# A fitted model's guesses

NaSr2GaSe4 (I-4) by ML-r²SCAN + SOC -> spin-orbit-induced spin splitting in the conduction band 0.0 meV
Ba2CaZn3F12 (R-3m) by ML-r²SCAN + SOC -> spin-orbit-induced spin splitting in the conduction band 0.0 meV